ML-DFT-r2SCAN predicts that Si–Mg–Sc–O–N glass (27 at.% Si, 9 at.% Mg, 3.1 at.% Sc, 46.8 at.% O and 14 at.% N) (remark: a learned potential made the glass) has an estimated electronic band gap taking tail states into account of 3.4 eV.

ML-r2SCAN+D3 predicts that AsS<sub>3</sub> glass (remark: a learned potential made the glass) has an estimated band gap (tail states excluded) of 2.2 eV.

ML-DFT-HSE06 gives SiTeSe glass (atomic ratio Si:Te:Se = 28:60:12) (remark: a learned potential made the glass) an estimated band gap (tail states excluded) of 1.8 eV.

ML-DFT-r2SCAN gives Al–Si–Ta–Y–O glass (18.3 at.% Al, 7.2 at.% Si, 6.5 at.% Ta, 4 at.% Y and 64 at.% O) (remark: a learned potential made the glass) an estimated electronic band gap taking tail states into account of 4.0 eV.

ML-DFT-r2SCAN gives Si–Mg–O glass (24.2 at.% Si, 13.6 at.% Mg and 62.1 at.% O) (remark: a learned potential made the glass) an estimated electronic band gap taking tail states into account of 4.4 eV.

ML-DFT-r2SCAN predicts that Si–Al–O–N glass (23.5 at.% Si, 16.3 at.% Al, 37.9 at.% O and 22.3 at.% N) (remark: a learned potential made the glass) has an estimated electronic band gap taking tail states into account of 3.5 eV.

ML-r2SCAN+D3 predicts that amorphous Si32S50Te18 (remark: a learned potential made the glass) has an estimated band gap (tail states excluded) of 2.3 eV.

ML-DFT-r2SCAN gives Mg–La–Y–O glass (22.7 at.% Mg, 15.1 at.% La, 6.7 at.% Y and 55.5 at.% O) (remark: a learned potential made the glass) an estimated electronic band gap taking tail states into account of 3.7 eV.

ML-r2SCAN+D3 predicts that GaGeTeSe glass (atomic ratio Ga:Ge:Te:Se = 8:40:17:35) (remark: a learned potential made the glass) has an estimated band gap (tail states excluded) of 1.3 eV.

ML-DFT-HSE06 predicts that Sr–Si–Ta–O–N glass (19.6 at.% Sr, 18.8 at.% Si, 2.5 at.% Ta, 50.9 at.% O and 8.3 at.% N) (remark: a learned potential made the glass) has an estimated electronic band gap taking tail states into account of 4.4 eV.

ML-DFT-HSE06 gives GeSiTeSe glass (atomic ratio Ge:Si:Te:Se = 16:17:41:26) (remark: a learned potential made the glass) an estimated band gap (tail states excluded) of 1.7 eV.

ML-DFT-r2SCAN predicts that Si–Y–Al–O glass (17.9 at.% Si, 16.4 at.% Y, 2.2 at.% Al and 63.6 at.% O) (remark: a learned potential made the glass) has an estimated electronic band gap taking tail states into account of 4.6 eV.

ML-DFT-r2SCAN gives amorphous Si56La35Nb9 oxide (remark: a learned potential made the glass) an estimated electronic band gap taking tail states into account of 3.9 eV.

ML-DFT-r2SCAN gives amorphous Si71Sc29 oxynitride with 37% N (remark: a learned potential made the glass) an estimated electronic band gap taking tail states into account of 3.1 eV.

ML-DFT-r2SCAN predicts that Sr–Al–Si–O glass (19.2 at.% Sr, 17.5 at.% Al, 6 at.% Si and 57.4 at.% O) (remark: a learned potential made the glass) has an estimated electronic band gap taking tail states into account of 3.9 eV.

ML-DFT-r2SCAN predicts that Si–Ta–Ti–O glass (26.3 at.% Si, 4.9 at.% Ta, 1.3 at.% Ti and 67.5 at.% O) (remark: a learned potential made the glass) has an estimated electronic band gap taking tail states into account of 4.1 eV.

ML-r2SCAN+D3 predicts that glassy Ba32Ge14Te54 (at.%) (remark: a learned potential made the glass) has an estimated band gap (tail states excluded) of 1.7 eV.

ML-DFT-HSE06 gives SbS glass (atomic ratio Sb:S = 51:49) (remark: a learned potential made the glass) an estimated band gap (tail states excluded) of 1.8 eV.

ML-DFT-HSE06 gives GaGeSeS glass (atomic ratio Ga:Ge:Se:S = 26:17:39:18) (remark: a learned potential made the glass) an estimated band gap (tail states excluded) of 2.5 eV.

ML-r2SCAN+D3 predicts that SiTeSe glass (atomic ratio Si:Te:Se = 24:13:63) (remark: a learned potential made the glass) has an estimated band gap (tail states excluded) of 1.8 eV.

ML-r2SCAN+D3 gives TeSe glass (atomic ratio Te:Se = 61:39) (remark: a learned potential made the glass) an estimated band gap (tail states excluded) of 1.0 eV.

ML-DFT-HSE06 gives Si–Ta–O glass (26.5 at.% Si, 5.8 at.% Ta and 67.6 at.% O) (remark: a learned potential made the glass) an estimated electronic band gap taking tail states into account of 5.6 eV.

ML-DFT-HSE06 gives Si–Sc–O–N glass (25.3 at.% Si, 11.9 at.% Sc, 51.5 at.% O and 11.3 at.% N) (remark: a learned potential made the glass) an estimated electronic band gap taking tail states into account of 4.5 eV.

ML-DFT-r2SCAN predicts that amorphous Sc52Mg48 oxynitride with 37% N (remark: a learned potential made the glass) has an estimated electronic band gap taking tail states into account of 2.5 eV.

ML-DFT-HSE06 predicts that amorphous As52Te40Se8 (remark: a learned potential made the glass) has an estimated band gap (tail states excluded) of 1.5 eV.

ML-DFT-HSE06 predicts that amorphous Mg56As44 oxynitride with 26% N (remark: a learned potential made the glass) has an estimated electronic band gap taking tail states into account of 3.6 eV.

ML-DFT-HSE06 gives Te–Sr–O glass (28.8 at.% Te, 6.8 at.% Sr and 64.4 at.% O) (remark: a learned potential made the glass) an estimated electronic band gap taking tail states into account of 3.5 eV.

ML-DFT-HSE06 gives SiSbSeS glass (atomic ratio Si:Sb:Se:S = 2:5:56:37) (remark: a learned potential made the glass) an estimated band gap (tail states excluded) of 2.3 eV.

ML-r2SCAN+D3 predicts that GeSiSeS glass (atomic ratio Ge:Si:Se:S = 16:16:45:23) (remark: a learned potential made the glass) has an estimated band gap (tail states excluded) of 2.1 eV.

ML-DFT-r2SCAN predicts that Ti–Si–O glass (18.3 at.% Ti, 15 at.% Si and 66.7 at.% O) (remark: a learned potential made the glass) has an estimated electronic band gap taking tail states into account of 3.1 eV.

ML-DFT-r2SCAN predicts that Si–Al–La–Mg–O glass (26.4 at.% Si, 3.2 at.% Al, 3.2 at.% La, 2.5 at.% Mg and 64.8 at.% O) (remark: a learned potential made the glass) has an estimated electronic band gap taking tail states into account of 4.4 eV.

ML-DFT-HSE06 predicts that GeSiTeSe glass (atomic ratio Ge:Si:Te:Se = 31:17:20:32) (remark: a learned potential made the glass) has an estimated band gap (tail states excluded) of 1.7 eV.